# Surrogate-model predictions for real and hypothetical materials

[an ML model of the study of adsorption in HSE06+D4 (starting from r²SCAN's structures)] Mn3ZnC (space group Pm-3m), (210) slab: H adsorption energy (HSE06+D4) = -0.68 eV